Surrogate-model predictions

chalcopyrite CuInTe₂(001) on an orthorhombic In₄Te₃(010) substrate was studied in estimated r²SCAN+rVV10, where its interface separation energy equals 0.6 J/m2.

Within estimated r²SCAN+rVV10, face-centered cubic Al(111) on a tetragonal CrO₂(100) substrate is found to have an interface separation energy of 2.53 J/m2.

Within estimated r²SCAN+rVV10, a CuPd(110) coating on YB-terminated aluminium diboride-structured YB₂(112̄1) (remark: this method has passed no lab check, and failed one on pairs that react) is found to have a work of interfacial separation per unit area of 3.57 J/m2.

a CuZn(110) coating on BN(0001) (layered boron nitride type) was studied in estimated r²SCAN+rVV10 (remark: this method failed its lab check), where its work of interfacial separation per unit area equals 0.37 J/m2.

trigonal BaMg₂P₂(0001) on a hexagonal MoS₂(0001) substrate was studied in estimated r²SCAN+rVV10, where its interface separation energy equals 0.49 J/m2.

Within estimated r²SCAN+rVV10, B2 TmTl(110) on a face-centered cubic Au(111) substrate is found to have an interface separation energy of 2.61 J/m2.

R-3m PdCoO2(01-12) on I4/mcm CoSn2(110) was studied in estimated r²SCAN+rVV10, where its interface separation energy equals 1.63 J/m2.

body-centered cubic K(100) on an orthorhombic K₂Se₃(010) substrate was studied in estimated r²SCAN+rVV10 (remark: this method failed a lab check: work of separation), where its interface separation energy equals 1.36 J/m2.

Within estimated r²SCAN+rVV10, α-Ti₃SiC₂(101̄2) on a cubic GaN(110) substrate (remark: this method failed a lab check: work of separation) is found to have an interface separation energy of 2.61 J/m2.

hexagonal Ta₂GaC(0001) on a cubic LuMg(110) substrate was studied in estimated r²SCAN+rVV10, where its interface separation energy equals 3.47 J/m2.

hexagonal Nb₃Se₄(101̄0) on a cubic LaH₂(111) substrate was studied in estimated r²SCAN+rVV10, where its interface separation energy equals 1.39 J/m2.

Within estimated r²SCAN+rVV10, trigonal MgI₂(0001) on a monoclinic Cu₂SiS₃(010) substrate is found to have an interface separation energy of 0.2 J/m2.

Within estimated r²SCAN+rVV10, P-3m1 PdTe2(0001) on P63/mcm Zr5Al3C(0001) is found to have an interface separation energy of 2.51 J/m2.

tetragonal MnAl(001) on a hexagonal LaSeF(101̄2) substrate was studied in estimated r²SCAN+rVV10 (remark: this method failed a lab check: work of separation), where its interface separation energy equals 1.28 J/m2.

Within estimated r²SCAN+rVV10, cubic LaMg(100) on a hexagonal Hf₅Al₃N(101̄0) substrate is found to have an interface separation energy of 2.29 J/m2.

β-DyH₂(110) on a cubic Y₂Ti₂O₇(110) substrate was studied in estimated r²SCAN+rVV10 (remark: this method failed a lab check: work of separation), where its interface separation energy equals 1.44 J/m2.

F-43m AlP(111)A on P-3m1 MgBr2(0001) was studied in estimated r²SCAN+rVV10, where its interface separation energy equals 0.29 J/m2.

P63/mmc WS2(0001) on I4/mmm Ba2HfS4(110) was studied in estimated r²SCAN+rVV10, where its interface separation energy equals 0.21 J/m2.

R-3m NaHoS2(10-11) on R-3m RbTmO2(10-14) was studied in estimated r²SCAN+rVV10, where its interface separation energy equals 0.73 J/m2.

Within estimated r²SCAN+rVV10, Hf(0001) on CaWO4(112) (scheelite structure) (remark: this method failed a lab check: a work of adhesion's change between two substrates) is found to have a work of interfacial separation per unit area of 1.96 J/m2.

trigonal Ni₂In₃(011̄1) on a hexagonal V₂AlC(0001) substrate was studied in estimated r²SCAN+rVV10, where its interface separation energy equals 3.2 J/m2.

Within estimated r²SCAN+rVV10, B32 LiGa(111) on a trigonal TiTe₂(0001) substrate is found to have an interface separation energy of 0.65 J/m2.

orthorhombic Ni₃B(011) on a hexagonal NiSb(101̄0) substrate was studied in estimated r²SCAN+rVV10, where its interface separation energy equals 2.64 J/m2.

Pm-3m YZn(110) on Pmmn Ag3Sn(100) was studied in estimated r²SCAN+rVV10, where its interface separation energy equals 2.12 J/m2.

hexagonal TaSi₂(101̄0) on an orthorhombic Ta₅B₆(010) substrate was studied in estimated r²SCAN+rVV10, where its interface separation energy equals 4.02 J/m2.

hexagonal Zn(0001) on a rhombohedral NaInSe₂(011̄2) substrate was studied in estimated r²SCAN+rVV10 (remark: this method failed a lab check: work of separation), where its interface separation energy equals 0.35 J/m2.

Pm-3m Ni3Si(110) on Pm-3m NbIr3(110) was studied in estimated r²SCAN+rVV10, where its interface separation energy equals 5.58 J/m2.

pyrite-type PdSb₂(111) on a rhombohedral ZrCl₂(0001) substrate was studied in estimated r²SCAN+rVV10 (remark: this method failed a lab check: work of separation), where its interface separation energy equals 0.29 J/m2.

a Fe(110) coating on orthorhombic perovskite-structured LaInO₃(001) was studied in estimated r²SCAN+rVV10 (remark: this method failed a lab check: a work of adhesion's change between two substrates), where its work of interfacial separation per unit area equals 2.15 J/m2.

Within estimated r²SCAN+rVV10, F-43m ZnS(110) on F-43m CuI(110) is found to have an interface separation energy of 0.19 J/m2.

Within estimated r²SCAN+rVV10, P-3m1 PtSe2(0001) on Fm-3m Cs2TeBr6(111) (remark: this method failed a lab check: work of separation) is found to have an interface separation energy of 0.28 J/m2.

Within estimated r²SCAN+rVV10, Fm-3m ZrN(100) on Pm-3m ZrRh3(110) is found to have an interface separation energy of 3.29 J/m2.